Values estimated by a neural network for known or invented materials (not calculations):

With ML-r2SCAN+rVV10 with HSE06 band edges, we obtain for the point defect I_Te in rhombohedral ordered Cd0.25Zn0.75Te [R3m] (growth conditions giving the lowest defect formation energy) (remark: further charges may be stable) a defect formation enthalpy with the Fermi energy at midgap of 0.63 eV.
Calculations on the point defect V_As in orthorhombic BeGeAsP [I212121] (growth conditions giving the lowest defect formation energy) with ML-r2SCAN with HSE06 band edges (remark: further charges may be stable) yield a defect formation enthalpy with the Fermi energy at midgap of 1.95 eV.